# Predictions of a model fitted to DFT for known or invented materials

[ML-r2SCAN+U] GaInMnF6 (space group P312): effective mass (holes) = 2.06 m_0
[ML-r2SCAN+rVV10] C4H10Cl4O2Se (space group Cc): effective mass (holes) = 8.1 m_0
[ML-r2SCAN meta-GGA] Gd2CN3Cl (space group Cmmm): effective mass (holes) = 1.35 m_0
[ML-r2SCAN+U] NiTc2O8 (space group C2/c): effective mass (holes) = 6.0 m_0
[ML-r2SCAN meta-GGA] CrHgIO6 (space group P312): effective mass (holes) = 6.0 m_0
[ML-r2SCAN meta-GGA] Cu2LaRa2AlO7 (space group Pmm2): effective mass (holes) = 0.62 m_0
[ML-r2SCAN meta-GGA] FeMnBiBaO5 (space group P4/nmm): effective mass (holes) = 1.66 m_0
[ML-r2SCAN meta-GGA] TiKF5 (space group Imma): effective mass (holes) = 7.5 m_0
[ML-r2SCAN+rVV10] Si14H18Br4BN2 (space group C2/m): effective mass (holes) = 3.5 m_0
[ML-r2SCAN meta-GGA] Be4Sn3O10 (space group I4/mmm): effective mass (holes) = 2.19 m_0
[ML-r2SCAN meta-GGA] Pb3SeS2 (space group C2/c): effective mass (holes) = 0.172 m_0
[ML-r2SCAN+rVV10] CsIn2AcBr6 (space group R3): effective mass (holes) = 2.40 m_0
[ML-r2SCAN+rVV10] Mg9Bi2Te6 (space group I213): effective mass (holes) = 0.99 m_0
[ML-r2SCAN+U] CrWF7 (space group C2221): effective mass (holes) = 10.4 m_0
[ML-r2SCAN+rVV10] BaNaP (space group P-62m): effective mass (holes) = 0.52 m_0
[ML-r2SCAN meta-GGA] PaSbO3 (space group R3): effective mass (holes) = 3.3 m_0
[ML-r2SCAN+U] Pt6Ni9O20 (space group P-1): effective mass (holes) = 3.9 m_0
[ML-r2SCAN+U] RbPbCl3·2H2O (space group P-1): effective mass (holes) = 2.64 m_0
[ML-r2SCAN+rVV10] C7H9N3S (space group P21/c): effective mass (holes) = 6.6 m_0
[ML-r2SCAN meta-GGA] WHf3N6 (space group Cmc21): effective mass (holes) = 1.35 m_0
[ML-r2SCAN+rVV10] Ta2OTe4Cl10 (space group P-1): effective mass (holes) = 2.75 m_0
[ML-r2SCAN meta-GGA] LaSF (space group P-6m2): effective mass (holes) = 1.17 m_0
[ML-r2SCAN meta-GGA] TiBa7N6 (space group Pbcn): effective mass (holes) = 3.6 m_0
[ML-r2SCAN+rVV10] C8H12CdCl2N6O6 (space group P-1): effective mass (holes) = 9.8 m_0
[ML-r2SCAN meta-GGA] HfCdB2O6 (space group R-3): effective mass (holes) = 1.78 m_0
[ML-r2SCAN+U] Cu3LaO6 (space group P21/m): effective mass (holes) = 5.1 m_0
[ML-r2SCAN+U] SnCu3FeTiP6O24 (space group P21): effective mass (holes) = 8.7 m_0
[ML-r2SCAN+U] NpVAg2O6 (space group C2/m): effective mass (holes) = 4.6 m_0
[ML-r2SCAN+rVV10] BiTaO4 (space group C2/m): effective mass (holes) = 1.82 m_0
[ML-r2SCAN meta-GGA] PtAg2RbF9 (space group P31m): effective mass (holes) = 7.4 m_0
[ML-r2SCAN meta-GGA] Sr2SeO4F2 (space group C2/c): effective mass (holes) = 4.8 m_0
[ML-r2SCAN+rVV10] SnCaSeS (space group P1): effective mass (holes) = 0.212 m_0